| Formula | Method | Unrelaxed work of separation W_sep [J/m2] |
|---|---|---|
| Bi(01-12)/monolayer GaS junction | ML-r2SCAN+rVV10 | 0.27 |